These calculated values have been blurred a little, so none is exact

At the approximate HSE06 level, N substituting for O as a nearest neighbour of N at a site normally held by O in monoclinic ZrO2 shows a E(+2/+1) − E_VBM of 2.49 eV.
According to approximate hybrid DFT (HSE06), interstitial vanadium (V, which isn't a vacancy) in diamond cubic Si [Fd-3m] has an E(+/2+) - E$_{VBM}$ of 0.55 eV.
According to approximate HSE06, Hf occupying one Al site directly beside N substituting for O in θ-Al2O3 [C2/m] has a ε(-1/-2) referenced to the valence band edge of 6.03 eV.
According to approximate HSE06, a nearest-neighbor pair of interstitial F and a C_O substitution in monoclinic HfO2 [P21/c] (remark: C_O–F_i(+1) can rearrange into a lower defect; C_O–F_i can rearrange into a lower defect) has a (+1/0) level measured from the valence band maximum of 3.32 eV.
According to approximate HSE06, the 1NN complex of one Mg atom in place of a host Hf atom with Al on the Hf sublattice in Hf0.5Zr0.5O2 in hafnia's polar orthorhombic form, with Hf and Zr in alternate (001) planes (remark: the host may rearrange around Al_Hf–Mg_Hf(+1); a lower state of Al_Hf–Mg_Hf(+1) may be missing; the host may rearrange around Al_Hf–Mg_Hf(0)) has a +1/0 ionization level above the VBM of 0.54 eV.
At the approximate HSE06 level, a complex of aluminum at a zinc site and nitrogen at an oxygen site in crystalline InGaZnO4, with Ga and Zn ordered in rows shows a +1/0 thermodynamic level (from VBM) of 1.57 eV.
At the approximate HSE06 level, Li on Ga's site next to Zn on Ga's site in wurtzite GaN shows a thermodynamic charge transition level (-1/-2) from the valence band of 0.81 eV.